CsK3Na2Mg2O5 [P-1]
functional: ML-r2SCAN meta-GGA
effective hole mass: 11.9 m₀

Sc2SiTe [R-3m], (10-17) surface
functional: ML-r2SCAN meta-GGA
H adsorption energy (r2SCAN): -0.21 eV

monoclinic V₄N₃ [C2/m]
functional: ML-r2SCAN meta-GGA
estimated band-gap energy: 0.00 eV

trigonal Sr₂ZnBi₂ [P3m1]
functional: ML-r²SCAN+rVV10
modulus of elasticity in shear: 21.7 GPa